Rough figures, taken from calculations and perturbed at random.

According to approximate PBE0, the pair binding energy for (Al_Zr-Mg_Zr)⁰ formed from Al_Zr⁰ + Mg_Zr⁰ (energy released on pairing) for a magnesium-on-zirconium substitution adjacent to an aluminum-on-zirconium substitution in monoclinic zirconium oxide (P21/c) (remark: the host may rearrange around Al_Zr–Mg_Zr(0)) equals 1.54 eV.
Note on a tungsten-on-hafnium substitution adjacent to a scandium-on-hafnium substitution in baddeleyite-type hafnium dioxide (remark: some electrons of W_Hf(-3) may be the host's own): pair binding energy for Fermi level at the conduction band minimum (energy released on pairing) with approximate HSE06 is about -0.41 eV.
The pair binding energy for (Ca_Ga-F_i)⁰ formed from Ca_Ga⁻ + F_i⁺ (energy released on pairing) for Ca on Ga's site next to interstitial F in wurtzite GaN (P63mc) (remark: Ca_Ga–F_i(0) can rearrange into a lower defect; Ca_Ga–F_i can rearrange into a lower defect; F_i can rearrange into a lower defect), according to approximate r2SCAN, is 1.29 eV.
With approximate HSE06, the pair binding energy for Fermi level in the middle of the gap (energy released on pairing) for a silicon-on-indium substitution adjacent to a carbon-on-phosphorus substitution in zinc-blende indium(III) phosphide (F-43m) is 0.6 eV.
Turning to N on O's site next to a vacancy of Al in theta-Al2O3 (C2/m) (remark: N_O–v_Al(-4) may not be converged; N_O–v_Al can rearrange into a lower defect; v_Al(-3) may not be converged), the approximate HSE06 pair binding energy for (N_O-V_Al)⁴⁻ formed from N_O⁻ + V_Al³⁻ (energy released on pairing) amounts to about -1.33 eV.
The approximate HSE06 number for the pair binding energy for (Mg_Ga-F_i)⁻ formed from Mg_Ga⁻ + F_i⁰ (energy released on pairing) of the fluorine interstitial adjacent to a magnesium-on-gallium substitution in wurtzite gallium(III) nitride (remark: Mg_Ga–F_i can rearrange into a lower defect; F_i can rearrange into a lower defect) is 0.8 eV.
Approximate HSE06 | a monovacancy adjacent to a substitutional arsenic atom in alpha-germanium | pair binding energy for (As_Ge-V_Ge)⁰ formed from As_Ge⁺ + V_Ge⁻ (energy released on pairing) | about 0.73 eV
Result for Ca on Hf's site next to W on Hf's site in monoclinic HfO2 (P21/c), approximate PBE0 level, pair binding energy for (Ca_Hf-W_Hf)²⁻ formed from Ca_Hf²⁻ + W_Hf⁰ (energy released on pairing): about 0.57 eV.
With the approximate HSE06 functional, the pair binding energy for (S_O-Cu_i)⁸⁺ formed from S_O⁶⁺ + Cu_i²⁺ (energy released on pairing) for the copper interstitial adjacent to a sulfur-on-oxygen substitution in baddeleyite-type hafnium dioxide (remark: the host may rearrange around S_O–Cu_i(+8); S_O–Cu_i(+8) may not be converged; the host may rearrange around S_O(+6); S_O(+6) may not be converged; a level of S_O–Cu_i may be missing) works out to about -2.1 eV.
Property: pair binding energy for (In_Ga-V_Ga)⁰ formed from In_Ga⁰ + V_Ga⁰ (energy released on pairing); system: a vacancy on the gallium sublattice adjacent to an indium-on-gallium substitution in wurtzite gallium(III) nitride (P63mc) (remark: In_Ga–v_Ga can rearrange into a lower defect); approximate HSE06 value: about 0.07 eV.
Approximate HSE06 puts the pair binding energy for (F_O-Na_Mg)⁰ formed from F_O⁺ + Na_Mg⁻ (energy released on pairing) for a sodium-on-magnesium substitution adjacent to a fluorine-on-oxygen substitution in periclase (magnesia) at 0.67 eV.
